compound & symmetry & system & functional & remark & (0/+) defect level above the top of the valence band [eV] \\
\hline
SrLaSbS & R3m & antisite La on the Sr sublattice & ML-r²SCAN+rVV10 with HSE06 band edges & further charges may be stable & 0.7 \\
SrAu2O4 & I41/a & Au vacancy & ML-r²SCAN with HSE06 band edges & further charges may be stable & 1.0 \\
Sr2ZnPdO5 & Cmc21 & F on O's site & ML-r²SCAN with HSE06 band edges & further charges may be stable & 1.3 \\
cubic calcium fluoride & - & F-site O & ML-HSE06 & further charges may be stable & 1.9 \\